Formula  Functional  Remark  Metal gate effective work function [eV]
crystalline ZrTi on top of amorphous ZrO2  ML-DFT (r2SCAN)  a learned potential made the glass; this method failed a lab check  3.60